Surrogate-model predictions

[ML-estimated HSE06] HfO2 [Pca21], Mn migration by the vacancy mechanism, polar orthorhombic, on Hf's site, paired with a vacancy of Hf, charge -1: migration barrier = 2.82 eV
[ML-predicted r2SCAN] Si [Fd-3m], In in interstitial configuration with charge 0, diamond-cubic: migration barrier = 1.18 eV
[ML-estimated r2SCAN] TiO2 [I41/amd], Ti-site Mn with an adjacent Ti vacancy carrying total charge -1, anatase: migration barrier = 2.5 eV
[ML-HSE06] SiC, interstitial Nb atoms in charge state +2, 4H: rate-limiting migration barrier = 2.86 eV
[estimated HSE06] monoclinic Ga2O3, Al substituting for Ga next to substitutional N on the O sublattice (remark: shallow levels aren't counted): transition level above valence band (+3/+2) = 0.88 eV
[ML-estimated HSE06] alpha-quartz SiO2 [P3221], Ca occupying one Si site immediately neighbouring C occupying one Si site (remark: shallow levels aren't counted): location of ε(-1/-2) above the valence band edge = 3.45 eV
[estimated HSE06] Hf0.5Zr0.5O2 in hafnia's polar orthorhombic form, with Hf and Zr in alternate (001) planes, P atom occupying a Zr site beside La in place of one Zr atom (remark: shallow levels aren't counted): transition level above valence band (-2/-4) = 5.05 eV
[ML-HSE06] monoclinic ZrO2 [P21/c], nearest-neighbor pair of an extra, interstitial Ni atom and an extra, interstitial H atom: binding energy (positive if they attract) (H_i(+1) + Ni_i(+2) → H_i–Ni_i(+3)) = -0.18 eV
[surrogate r2SCAN] SnO [P4/nmm], interstitial H atom, q = -1, tetragonal: activation energy for migration = 0.61 eV
[ML-HSE06] corundum (Al2O3), Fe_Al substitution next to a Ni_Al substitution (remark: shallow levels aren't counted): +1/0 thermodynamic level below the CBM = 7.01 eV
[surrogate HSE06] InGaZnO4 [P2/m], V_In vacancy next to a missing In atom, an ordered alloy (remark: shallow levels aren't counted): location of ε(-2/-3) above the valence band edge = 1.83 eV
[ML-predicted r2SCAN] Y3Al5O12, interstitially diffusing Sb, q = -1, garnet: activation energy for migration = 0.72 eV